YMnPd6 in P4/mmm
functional: ML-r²SCAN
ρλ along the worst axis: 16.4 ×10⁻¹⁶ Ω m²